# Approximate values from a learned model for known or invented materials (not first-principles results)

crystalline InPt deposited on ZrO2, with 4.5 O/nm² at the interface; ML-DFT-r2SCAN (remark: a learned potential made the glass); unrelaxed work of separation: 2.8 J/m²
largely disordered Tl3Ir deposited on ZrO2; ML-DFT-r2SCAN (remark: a learned potential made the glass); unrelaxed work of separation: 0.5 J/m²
SnZr deposited on ZrO2; ML-DFT-r2SCAN (remark: a learned potential made the glass); unrelaxed work of separation: 1.9 J/m²
Ta3Ti deposited on SiO2; ML-DFT-r2SCAN (remark: a learned potential made the glass); unrelaxed work of separation: 2.9 J/m²
TiLu deposited on HfO2; ML-DFT-r2SCAN (remark: a learned potential made the glass); unrelaxed work of separation: 4.1 J/m²
Sb3Be on amorphous ZrO2; ML-DFT-r2SCAN (remark: a learned potential made the glass); unrelaxed work of separation: 1.5 J/m²
Hf3Pt deposited on ZrO2, with 2 O/nm² at the interface; ML-DFT-r2SCAN (remark: a learned potential made the glass); unrelaxed work of separation: 4.4 J/m²
V3Y deposited on HfO2; ML-DFT-r2SCAN (remark: a learned potential made the glass); unrelaxed work of separation: 3.5 J/m²
crystalline MoTiN2 deposited on HfO2; ML-DFT-r2SCAN (remark: a learned potential made the glass); unrelaxed work of separation: 2.0 J/m²
IrLu on amorphous HfO2 with 2 O/nm² between them; ML-DFT-r2SCAN (remark: a learned potential made the glass); unrelaxed work of separation: 4.0 J/m²
crystalline IrRu deposited on ZrO2; ML-DFT-r2SCAN (remark: a learned potential made the glass); unrelaxed work of separation: 1.6 J/m²
Sn3W deposited on ZrO2; ML-DFT-r2SCAN (remark: a learned potential made the glass); unrelaxed work of separation: 0.5 J/m²
Be deposited on ZrO2, with 2 O/nm² at the interface; ML-DFT-r2SCAN (remark: a learned potential made the glass); unrelaxed work of separation: 3.4 J/m²
Ni3W deposited on Al2O3; ML-DFT-r2SCAN (remark: a learned potential made the glass); unrelaxed work of separation: 1.5 J/m²
largely disordered IrPb deposited on HfSiO4; ML-DFT-r2SCAN (remark: a learned potential made the glass); unrelaxed work of separation: 0.4 J/m²
crystalline AlIr deposited on ZrO2; ML-DFT-r2SCAN (remark: a learned potential made the glass); unrelaxed work of separation: 2.9 J/m²